MgB5N6 in C2/m, (100) slab; an ML model of the study of adsorption in HSE06+D4 (starting from r2SCAN's structures); adsorption energy of sulfur from HSE06 with the D4 dispersion correction: -0.2 eV
NbO(110) on NaYS2(0001); ML-r2SCAN+rVV10 (remark: this method failed a lab check); W_sep: 0.8 J m-2
single-layer Bi2Te3 in contact with Mo(110); ML-r2SCAN+rVV10; ideal work of separation (unrelaxed): 3.1 J m-2
LaHgO3 in Pbcm; ML-r2SCAN; clamped-ion dielectric permittivity ε(∞): 5.5